Estimates from a network trained on simulations for possibly hypothetical materials (not simulated directly):

## glassy B₂O₃-Ta₂O₅ (38 mol% Ta₂O₅, balance B₂O₃)
ML-r2SCAN with HSE06's shift results
remark: a learned potential made the glass; this method failed a lab check
estimated optical band gap E_g from the Tauc plot: 5.06 eV

## glassy SiO₂-B₂O₃-La₂O₃-GeO₂ (11.4 mol% B₂O₃, 10.8 mol% GeO₂ and 9 mol% La₂O₃, balance SiO₂)
ML-r2SCAN with HSE06's shift results
remark: a learned potential made the glass; this method failed a lab check
estimated optical band gap E_g from the Tauc plot: 6.48 eV

## glassy Ti₀.₇Hf₀.₃O₂
ML-r2SCAN with HSE06's shift results
remark: a learned potential made the glass; this method failed a lab check
estimated optical band gap E_g from the Tauc plot: 4.10 eV

## amorphous Si41Hf14Se45
ML-r2SCAN with HSE06's shift results
remark: a learned potential made the glass; this method failed a lab check
estimated optical band gap E_g from the Tauc plot: 1.81 eV

## amorphous Si55Na19Ir15Y11 oxide
ML-r2SCAN with HSE06's shift results
remark: a learned potential made the glass; this method failed a lab check
estimated optical band gap E_g from the Tauc plot: 4.81 eV

## glassy P₂O₅-WO₃-SiO₂-GeO₂ (26.8 mol% WO₃, 21.5 mol% SiO₂ and 17.4 mol% GeO₂, balance P₂O₅)
ML-r2SCAN with HSE06's shift results
remark: a learned potential made the glass; this method failed a lab check
estimated optical band gap E_g from the Tauc plot: 4.37 eV

## glassy Al₂O₃-TiO₂-SiO₂-GeO₂ (32.5 mol% Al₂O₃, 14.6 mol% SiO₂ and 11.9 mol% GeO₂, balance TiO₂)
ML-r2SCAN with HSE06's shift results
remark: a learned potential made the glass; this method failed a lab check
estimated optical band gap E_g from the Tauc plot: 4.39 eV

## amorphous Ta73Si14Ti13 oxide
ML-r2SCAN with HSE06's shift results
remark: a learned potential made the glass; this method failed a lab check
estimated optical band gap E_g from the Tauc plot: 4.56 eV

## glassy Ge₇Sb₁₆Se₂₂Te₅₅
ML-r2SCAN with HSE06's shift results
remark: a learned potential made the glass; this method failed a lab check
estimated optical band gap E_g from the Tauc plot: 0.72 eV

## glassy Al₀.₅La₀.₅OxNy (N/(N+O) = 0.69)
ML-r2SCAN with HSE06's shift results
remark: a learned potential made the glass; this method failed a lab check
estimated optical band gap E_g from the Tauc plot: 3.13 eV

## glassy Nb₂O₅-La₂O₃-TiO₂-PbO (25.2 mol% La₂O₃, 24.4 mol% TiO₂ and 22.9 mol% PbO, balance Nb₂O₅)
ML-r2SCAN with HSE06's shift results
remark: a learned potential made the glass; this method failed a lab check
estimated optical band gap E_g from the Tauc plot: 4.05 eV

## glassy Al₂O₃-MgO-HfO₂-Nb₂O₅ (31.9 mol% MgO, 29.2 mol% HfO₂ and 2.1 mol% Nb₂O₅, balance Al₂O₃)
ML-r2SCAN with HSE06's shift results
remark: a learned potential made the glass; this method failed a lab check
estimated optical band gap E_g from the Tauc plot: 4.99 eV

## glassy Se₄₅Te₅₅
ML-r2SCAN with HSE06's shift results
remark: a learned potential made the glass; this method failed a lab check
estimated optical band gap E_g from the Tauc plot: 0.65 eV

## glassy Al₀.₇₇Li₀.₁₉Si₀.₀₄O₁.₃₃
ML-r2SCAN with HSE06's shift results
remark: a learned potential made the glass; this method failed a lab check
estimated optical band gap E_g from the Tauc plot: 5.63 eV

## glassy Al₂O₃-SiO₂-BaO (28.2 mol% Al₂O₃ and 28.2 mol% BaO, balance SiO₂)
ML-r2SCAN with HSE06's shift results
remark: a learned potential made the glass; this method failed a lab check
estimated optical band gap E_g from the Tauc plot: 6.09 eV

## glassy Sr₀.₈₁P₀.₁₉O₁.₂₈₅
ML-r2SCAN with HSE06's shift results
remark: a learned potential made the glass; this method failed a lab check
estimated optical band gap E_g from the Tauc plot: 4.49 eV

## glassy Hf₀.₅₉Ge₀.₄₁OxNy (N/(N+O) = 0.71)
ML-r2SCAN with HSE06's shift results
remark: a learned potential made the glass; this method failed a lab check
estimated optical band gap E_g from the Tauc plot: 3.08 eV

## glassy Se₆₅Si₂₁W₁₄
ML-r2SCAN with HSE06's shift results
remark: a learned potential made the glass; this method failed a lab check
estimated optical band gap E_g from the Tauc plot: 1.94 eV

## glassy SnO₂-Al₂O₃-WO₃ (22.1 mol% WO₃ and 16.3 mol% Al₂O₃, balance SnO₂)
ML-r2SCAN with HSE06's shift results
remark: a learned potential made the glass; this method failed a lab check
estimated optical band gap E_g from the Tauc plot: 3.66 eV

## glassy Bi₂O₃-Ta₂O₅ (37 mol% Ta₂O₅, balance Bi₂O₃)
ML-r2SCAN with HSE06's shift results
remark: a learned potential made the glass; this method failed a lab check
estimated optical band gap E_g from the Tauc plot: 3.75 eV

## glassy Sb₄₅Se₄₀Te₁₅
ML-r2SCAN with HSE06's shift results
remark: a learned potential made the glass; this method failed a lab check
estimated optical band gap E_g from the Tauc plot: 0.92 eV

## glassy Nb₂O₅-GeO₂-TiO₂ (29 mol% GeO₂ and 26.1 mol% TiO₂, balance Nb₂O₅)
ML-r2SCAN with HSE06's shift results
remark: a learned potential made the glass; this method failed a lab check
estimated optical band gap E_g from the Tauc plot: 4.23 eV

## amorphous Ba51Na41La8 oxide
ML-r2SCAN with HSE06's shift results
remark: a learned potential made the glass; this method failed a lab check
estimated optical band gap E_g from the Tauc plot: 3.47 eV

## amorphous Al oxynitride with 18% N
ML-r2SCAN with HSE06's shift results
remark: a learned potential made the glass; this method failed a lab check
estimated optical band gap E_g from the Tauc plot: 4.81 eV